Estimates, from a fitted model

compound | ML-estimated band gap [electronvolts]
K₀.₄₅₆Na₀.₆₈₄Mg₁.₈₃Al₄.₇₄Si₁.₂₃O₁₂: 6.77
KPb₀.₁₅Sn₀.₈₅I₃: 1.52
VNb6P3O25: 3.15
InAg₁.₇₅Bi₀.₀₃Sb₅.₇₂Se₁₁: 0.92
GaSe₀.₉₅S₀.₀₅: 2.12
Sb₀.₉Ge₀.₁Se: 0.74
LiAgIn₂SiS₆: 2.83
Sb₀.₇C₀.₃F₃: 5.84
Cu₇SiSe₅I: 1.77
Ca3BiAs3O12: 3.66
indium(III) arsenate (Fm3̄m): 3.94
ZnIn2Se3S: 2.09
SrMn₁.₉₅Co₀.₀₅As₂: 0.91
BaCu₂Ge₀.₁₈Sn₀.₈₂Se₄: 1.60
Sb₀.₃Y₀.₇SeBr: 1.81
RbV₄Ag₁₁O₁₆: 2.07